Rough figures, taken from calculations and perturbed at random.

Note that the approximate r2SCAN segregation energy per defect for W Σ3(112) GB + V_W (loose site) is -3.37 eV.
The value we adopt for the approximate r2SCAN (VASP, on a learned potential's structure, coarse mesh) segregation energy per defect of a (10-11) grain boundary in Ru with C in hole 2 and C for its roomy atom, in a 3-fold cell is 0.3 eV.
Result for a Σ11(113) Mo GB with C inserted interstitially at position 2, approximate r2SCAN (VASP, on a learned potential's structure, coarse mesh) level, segregation energy per defect: about -1.9 eV.
Within the approximate r2SCAN approximation, the segregation energy per defect for a Σ11(113) grain boundary in Ir with N in hole 1 takes the value about -0.97 eV.
Next is the vacancy-containing Mo Σ7(123) boundary (compressed-site atom removed, cell repeated 2 times), where approximate LDA (VASP, on a learned potential's structure) puts the segregation energy per defect at -1.61 eV.
The approximate r2SCAN result for the segregation energy per defect of a Σ5(310) grain boundary in Mo with C in hole 1 and C in hole 3 and S for its roomy atom and S for its tight atom, in a 3-fold cell is about -1.17 eV.
Result for a Σ11(113) grain boundary in Rh with P in hole 1 and H in hole 2, approximate r2SCAN (VASP, on a learned potential's structure, coarse mesh) level, segregation energy per defect: -0.2 eV.
Modelling a (20-23) grain boundary in Ru with S at interstitial site 1, O at interstitial site 2 and substitutional O at the compressed site with approximate r2SCAN, one finds that the segregation energy per defect is -1.88 eV.
In the case of a Ru (10-12) GB with C and O co-segregated to interstice 2 and the compressed substitutional site respectively, the segregation energy per defect from approximate r2SCAN is -1.24 eV.
Going by approximate r2SCAN (VASP, on a learned potential's structure, coarse mesh), the segregation energy per defect for the Σ3(112) GB of W with H_i at site 3 and P_W at the tight site should be about -0.76 eV.
Checked the approximate r2SCAN (VASP, on a learned potential's structure, cutoff ev: 450, mesh ang: 32) segregation energy per defect for a Σ5(310) grain boundary in Ir with S for its roomy atom and got about -2.46 eV.
This section concerns a Σ3(112) grain boundary in W with O in hole 1, whose segregation energy per defect in approximate r2SCAN (Ansatz, on a learned potential's structure, mesh ang: 24) is -1.37 eV.
With approximate r2SCAN (Ansatz, on a learned potential's structure, grain ang: 15, mesh ang: 32, relaxed ang: 10), the segregation energy per defect for a (11-22) grain boundary in Ru with C in hole 1 and O in hole 3 is about -0.8 eV.
For a system consisting of a Σ11(113) CSL boundary in Cu with O occupying interstice 1 in a 2-fold enlarged cell, the approximate r2SCAN (VASP, on a learned potential's structure, coarse mesh) segregation energy per defect is about -0.74 eV.
Turning to a (10-14) grain boundary in Ru with S in hole 1, the approximate r2SCAN (Ansatz, relaxing) segregation energy per defect amounts to about -2.45 eV.
